Au2GeS4Zn in P-4, nickel substituting for zinc, at the defect's most favorable μ limit by ML-r²SCAN+rVV10 with HSE06 band edges (remark: further charges may be stable) => E_form (E_F at midgap) 0.31 eV
Ir in Im-3m, Si as a dilute alloying solute by ML-r2SCAN meta-GGA => impurity solution energy relative to its pure element -0.50 eV
Li(110)/Sr-ended SrMoO3(001) by ML-r²SCAN+rVV10 (remark: this method failed a lab check) => interfacial work of separation 1.07 J/m2
As9N3Na4Sn12 in Pnma by ML-r²SCAN+rVV10 => enthalpy of formation -0.19 eV atom⁻¹
Mn6Al5Si6 in Pmm2 by ML-r2SCAN meta-GGA (remark: without LO-TO splitting) => highest Γ-point phonon frequency 492 1/cm
MgP2O6 in C2/m, Cl on O's site by ML-HSE06 hybrid DFT (remark: further charges may be stable) => donor level (+1/0) above E_v 4.76 eV
CoSn2 on Si(001) by ML-r²SCAN with HSE06 band edges (remark: this method failed a lab check) => n-SBH 0.60 eV
Os(0001)/Li2SiO3(100) by ML-r²SCAN+rVV10 with HSE06 band edges => n-SBH 3.75 eV
Al2As3In in Cc, gallium substituting for arsenic, at the defect's most favorable μ limit by ML-r²SCAN+rVV10 with HSE06 band edges (remark: further charges may be stable) => E_form (E_F at midgap) 2.10 eV
UCuSb2 in P4/nmm, (001) surface by ML-DFT (PBEsol) => γ_surf 0.99 J/m2
crystalline V3Ru/a-ZrO2, interfacial oxygen 7 nm⁻² by ML-r2SCAN meta-GGA (remark: a learned potential made the glass) => unrelaxed work of separation 3.35 J/m2
Ni(001) on LaOBr(001) (matlockite structure) by ML-r²SCAN+rVV10 with HSE06 band edges => n-SBH 1.42 eV
Ga3Ni5 in Cmmm by ML-r2SCAN meta-GGA => estimated electronic band gap 0.00 eV
CLa2N2O2 in P-3m1 by ML-r2SCAN meta-GGA => isotopically pure average lattice thermal conductivity at 300 K (r2SCAN, BTE) 6.8 W m⁻¹ K⁻¹
BaHf0.75Ti0.25O3/Ba0.5Ca0.5SnO3 on Ba0.5Sr0.5ZrO3(001) by an ML model of a dielectric-dependent hybrid+SOC (remark: this method failed a lab check) => CBO (Ba0.5Ca0.5SnO3 relative to BaHf0.75Ti0.25O3) -1.22 eV
AsBeF5 in C2/c by ML-r²SCAN+rVV10 and HSE06 => optical permittivity ε_opt 2.12